Formula & Symmetry & Theory & Result \\
\hline
Li4LaLu2Ta3O14 & #4 & ML-r²SCAN & electron band mass 2.36 mₑ \\
C24H40N2O12 & P-1 & ML-r²SCAN+rVV10 & electron band mass 10.6 mₑ \\
NiTe2/1L TiS3 contact & - & ML-r²SCAN+rVV10 & work per unit area to rigidly separate the interface 0.34 J/m2 \\
Cu2AlSiSe3O & #8 & ML-HSE & high-frequency dielectric constant 6.15 \\